Estimates for ideal, clean interfaces

[ML-predicted r2SCAN+rVV10] Fm-3m Al(111) on P3121 GaAsO4(01-12) (remark: this method failed a lab check: work of separation): separation work = 1.6 J/m^2
[ML-predicted r2SCAN+rVV10] film of CsCl-type PrHg(110) on fluorite CaF2(110) (remark: this method failed a lab check: work of separation): separation work = 1.1 J/m^2
[ML-predicted r2SCAN+rVV10] film of hexagonal Ta4AlC3(0001) on antiperovskite K3AuO(100) (remark: this method failed a lab check: work of separation): separation work = 1.33 J/m^2
[ML-predicted r2SCAN+rVV10] film of cubic NbC(100) on monoclinic BiVO4(010) (remark: this method failed a lab check: work of separation): separation work = 1.25 J/m^2
[ML-predicted r2SCAN+rVV10] I41/amd TbVO4(110) on I41/amd LuVO4(110): separation work = 1.41 J/m^2
[ML-predicted r2SCAN+rVV10] film of cubic V3Sn(100) on cubic NiAl(111): separation work = 3.87 J/m^2
[ML-predicted r2SCAN+rVV10] film of hexagonal MgB2(10-11) on cubic PdCu3(111): separation work = 3.1 J/m^2
[ML-predicted r2SCAN+rVV10] I4/mcm Mo5Ge3(101) on R-3m AgScO2(0001) (remark: this method failed a lab check: work of separation): separation work = 2.58 J/m^2
[ML-predicted r2SCAN+rVV10] F-43m ZnS(110) on P21/m ZrS3(001): separation work = 0.29 J/m^2
[ML-predicted r2SCAN+rVV10] film of tetragonal YB4(001) on AuCu3-type TmIn3(100): separation work = 2.76 J/m^2
[ML-predicted r2SCAN+rVV10] film of hcp Lu(10-11) on rhombohedral HgIn(10-14): separation work = 2.57 J/m^2
[ML-predicted r2SCAN+rVV10] film of CsCl-type YbIn(100) on rhombohedral Ge4As2Te7(0001) (remark: this method failed a lab check: work of separation): separation work = 1.65 J/m^2